RuPt9Mg2 (P4/mmm) | ML-DFT (r2SCAN) | maximum spin moment within an atomic sphere 1.93 μB